# ML estimates for real and hypothetical materials

crystal; symmetry; theory; result
La2IrZn7; P-4m2; ML-DFT-r2SCAN; plasma frequency 4.17 eV
intermetallic Ca4Cu2Ga3; C2/m, no. 12; ML-DFT-r2SCAN; plasma frequency 3.39 eV
Pt3BaZn4; Pmmm; ML-DFT-r2SCAN; plasma frequency 4.97 eV
intermetallic Tb4VFe3; P4/mmm, no. 123; ML-DFT-r2SCAN; plasma frequency 2.42 eV
Mn3Al3Fe8Mo4; Pmmm; ML-DFT-r2SCAN; plasma frequency 2.30 eV
ordered Te1.5Se1.5Pd5; C2, no. 5; ML-r²SCAN, from the Fermi surface; mean plasma frequency 2.57 eV
SrPtPO6; P312, no. 149; ML-DFT-r2SCAN; plasma frequency 0.70 eV
intermetallic MoNiRu2; P4/mmm, no. 123; ML-DFT-r2SCAN; plasma frequency 5.90 eV
intermetallic AgYAl; Cmcm, no. 63; ML-DFT-r2SCAN; plasma frequency 3.89 eV
Fe3GeAs; R-3m, no. 166; ML-DFT-r2SCAN; plasma frequency 2.26 eV
Ta2AsPbSe3; R3m, no. 160; ML-r²SCAN+rVV10; plasma frequency 2.42 eV
BaZrAsF; P4/nmm, no. 129; ML-DFT-r2SCAN; plasma frequency 2.52 eV